Properties predicted by machine learning for materials that may not exist (not calculations):

With ML-r2SCAN, we obtain for platinum containing dissolved calcium at 550 kelvin a Gibbs energy of GB segregation of -0.84 eV.

Calculations on lanthanum substituting for barium (La_Ba) in monoclinic Ba₄Ag₂O₇ (P2₁/c) with ML-HSE06 (remark: further charges may be stable) yield a trap level Et − Ev (+1/0) of 1.86 eV.